Estimated by a model fitted to DFT

{"compound": "α-quartz SiO2", "space_group": "P3221", "system": "C on O's site next to Cd on Si's site", "method": "ML-HSE06", "stabilization energy of the pair in C_O(0) + Cd_Si(-1) → C_O–Cd_Si(-1) [eV]": 2.86}
{"compound": "monoclinic HfO2", "space_group": "P21/c", "system": "interstitial N paired with an extra N atom between lattice sites at nearest-neighbour distance", "method": "surrogate HSE06", "charge-conserving binding energy for N_i(+1) + N_i(+1) → N_i–N_i(+2) [eV]": 1.54}
{"compound": "silicon (Si)", "system": "interstitial Mn atom neighboring an interstitial vanadium atom", "method": "estimated HSE", "complex binding energy for (Mn_{i}–vanadium_{i})^0 from Mn_{i}^0 + vanadium_{i}^0 (positive if bound) [eV]": 1.29}
{"compound": "bulk hexagonal BN", "system": "W_B-Mn_i pair", "method": "surrogate HSE06", "binding energy for all-neutral constituents [eV]": 2.54}